ML-r2SCAN with HSE06 band edges gives the O-terminated diamond(001)/CaAl2 interface (remark: this method failed a lab check) an electron barrier of 3.7 eV. ML-r2SCAN+rVV10 gives triclinic Cr2 I4 Sr1 Te5 Y3 (P1) a bulk modulus of 23 GPa. ML-r²SCAN predicts that cubic Hf2 Ir1 Re1 Zn8 Zr2 (F-43m) has a shear modulus of 77 GPa. ML-r2SCAN+rVV10 gives the (021) surface of Cs3Ca7Cl2F15 (Cmmm) an ionization potential of 6.4 eV. ML-r2SCAN+D3 gives glassy S74Ge16As10 (remark: a learned potential made the glass) a formation energy of -0.1 eV/atom. ML-HSE06 + SOC gives the interface of In0.1875Al0.0625Ga0.75Sb with In0.1875Al0.1875Ga0.625As0.125Sb0.875, (001) orientation, at the in-plane lattice constant of In0.25Al0.75Sb (remark: this method failed a lab check) an electron barrier from the first layer into the second of 0.0 eV. ML-r²SCAN predicts that AlLu on amorphous Al2O3 with 4.5 O/nm² between them (remark: a learned potential made the glass; this method failed a lab check) has an effective work function of 3.3 eV. ML-r2SCAN with hybrid band edges gives amorphous Lu2Si2O7 on GaN (remark: a learned potential made the glass; this method failed a lab check) an electron barrier of 2.8 eV. ML-r²SCAN gives monoclinic Hf1 Mo3 N9 Rh4 (Pm) a resistivity at 300 K of 59 μΩ cm. ML-r²SCAN gives cubic O7 Si2 Tl2 (Fd-3m) a bulk modulus of 218 GPa. ML-r2SCAN+rVV10 gives a rhombohedral PdCoO2(01-12)/orthorhombic dicobalt silicide (001) junction (remark: this method failed a lab check) a work of separation of 2.5 J/m². ML-r²SCAN predicts that MnTi on amorphous HfO2 with 4.5 O/nm² between them (remark: a learned potential made the glass; this method failed a lab check) has an effective work function of 3.7 eV. ML-r2SCAN+rVV10 predicts that Zr-ended zirconium diboride (0001) with a CuAu(101) overlayer (remark: this method failed a lab check) has a work of separation of 4.1 J/m². ML-HSE gives Cl on Se's site in CsAs2Se3 (Pnma) (remark: further charges may be stable) a transition level above valence band (+1/0) of 1.3 eV. ML-r2SCAN with HSE06 band edges predicts that the zinc sulfide (110)/NbRh interface (remark: this method failed a lab check) has an electron barrier of 1.2 eV. ML-PBEsol + SOC predicts that hexagonal Fe3 Mn2 Y1 (P6/mmm) has a resistivity at 300 K of 54 μΩ cm.